Surrogate-model predictions for known or invented materials:

Calculations on K2Al2OsO6 (C2/m) with ML-r²SCAN yield a m$_{e}$* of 6.4 m0.

With ML-r²SCAN, we obtain for Y$_{4}$CuS$_{2}$ (R$\bar{3}$m, rhombohedral) an estimated energy band gap of 0.00 eV.

With ML-r²SCAN+U, we obtain for RaTi5O11 (P1) an E$_{f}$ of -3.33 eV atom⁻¹.

With ML-DD-RSH-CAM, we obtain for a cerium-on-selenium antisite defect in Ce$_{2}$BiTeH$_{2}$Se$_{3}$ (Pccn, orthorhombic) (remark: further charges may be stable) an ε(−/0) − E$_{v}$ of 1.28 eV.

With ML-r²SCAN+rVV10, we obtain for Ta(110) on WSi2(001) (molybdenum disilicide structure) (remark: this method failed a lab check) a work of interfacial separation per unit area of 4.68 J m-2.

Calculations on cubic RbBr(100)/cubic RbCaF$_{3}$(110) with ML-r²SCAN+rVV10 with HSE06 band edges yield a valence band offset of RbBr with respect to RbCaF$_{3}$ of 2.54 eV.

With ML-HSE, we obtain for SrMn$_{2}$S$_{4}$ (Pmm2, orthorhombic) an optical permittivity ε$_{opt}$ of 7.59.

With ML-r²SCAN, we obtain for Dy2CF2 (P-3m1) an ε(0) of 27.8.

With ML-r²SCAN, we obtain for Mn4Sn8RhAu3 (Pm) an E$_{f}$ of -0.14 eV atom⁻¹.

With ML-r²SCAN+U, we obtain for rhombohedral Ge₃Ni₂O₁₁SmSn (R3̄, no. 148) (remark: 4f levels left out) an estimated energy band gap of 0.46 eV.

Calculations on crystalline W$_{3}$Zr on top of a-SiO$_{2}$ with ML-r²SCAN (remark: a learned potential made the glass) yield an unrelaxed interfacial separation energy per unit area of 2.67 J m-2.

With ML-r²SCAN, we obtain for Sr5Ag2Ga (I4/mcm) an estimated energy band gap of 0.00 eV.

Calculations on potassium hexachloroplatinate(IV) (Fm$\bar{3}$m, cubic) with ML-r²SCAN and r²SCAN+rVV10 yield an ε(0) of 5.80.

With ML-r²SCAN, we obtain for YHfRh$_{2}$ (P4/mmm, tetragonal) a free-carrier plasma frequency of 5.22 eV.

With ML-r²SCAN with HSE06 band edges, we obtain for Pd$_{2}$Si on diamond(100) (remark: this method failed a lab check) a Φ$_{Bn}$ of 4.54 eV.

Calculations on a tetragonal TaRu(111)/W(110) (Im$\bar{3}$m) junction with ML-r²SCAN+rVV10 (remark: this method failed a lab check) yield an interface separation energy of 5.40 J m-2.

Calculations on amorphous Si44La41Co15 oxide with ML-r²SCAN+rVV10 (remark: a learned potential made the glass) yield an elastic modulus of 76 GPa.

Calculations on Ti2Nb2Au2C3 (P-62m) with ML-GGA-PBEsol yield an E$_{f}$ of -0.63 eV atom⁻¹.

Calculations on amorphous N54Ta34B12 at 2.854 g/cm³ with ML-r²SCAN (remark: a learned potential made the glass) yield a static dielectric constant ε$_{0}$ of 16.1.

Calculations on Ba$_{2}$Zn$_{4}$SnSi$_{3}$ (P4mm, tetragonal) with ML-r²SCAN yield a free-carrier plasma frequency of 3.51 eV.

With ML-r²SCAN+rVV10 with HSE06 band edges, we obtain for F-43m SiC(110) on P63mc InN(11-20) a valence band offset of SiC with respect to InN of 0.16 eV.

Calculations on NaTaWN$_{4}$ (I$\bar{4}$, tetragonal) with ML-HSE yield an estimated energy band gap of 2.91 eV.

With ML-r²SCAN, we obtain for Hf$_{5}$In$_{2}$C$_{3}$ (R$\bar{3}$m, rhombohedral) a free-carrier plasma frequency of 3.87 eV.

Calculations on the KCu$_{3}$Te$_{2}$(10$\bar{1}$) surface (C2/m, monoclinic) (from the bulk band edges) with ML-HSE yield an E$_{vac}$ − E$_{VBM}$ of 4.20 eV.

With ML-r²SCAN, we obtain for LaScPd$_{6}$ (P4/mmm, tetragonal) an estimated energy band gap of 0.00 eV.

Calculations on KTa0.75Nb0.25O3/Sr0.5Pb0.5TiO3 on SrTiO3(001) with an ML model of a dielectric-dependent hybrid + SOC (remark: this method failed a lab check) yield a valence band offset of KTa$_{0.75}$Nb$_{0.25}$O$_{3}$ with respect to Sr$_{0.5}$Pb$_{0.5}$TiO$_{3}$ of -1.27 eV.

Calculations on a dilute Sn solute in Te (P63/mmc) with ML-r²SCAN yield a heat of solution with respect to the pure elemental solute of -0.34 eV.

With ML-r²SCAN with HSE06 band edges, we obtain for an arsenic-site vacancy in Na$_{2}$Ra$_{3}$HgAs$_{2}$S$_{2}$ (P$\bar{3}$m1, trigonal) (defect formation energy minimized over growth conditions) (remark: further charges may be stable) a defect formation enthalpy with the Fermi energy at midgap of 0.83 eV.

Calculations on Ca$_{2}$CoZnN (P4/mmm, tetragonal) with ML-GGA-PBEsol yield an estimated energy band gap of 0.00 eV.

Calculations on 2L-InBr$_{3}$ with ML-r²SCAN+rVV10 (remark: this method failed a lab check) yield a separation work of 0.176 J m-2.

With ML-r²SCAN, we obtain for Ta$_{2}$Ag$_{3}$Zn$_{2}$ (C2/m, monoclinic) a bulk modulus of 135 GPa.

With ML-HSE, we obtain for Sr$_{2}$Sc$_{3}$BO$_{8}$ (P6$_{3}$, hexagonal) an estimated energy band gap of 5.13 eV.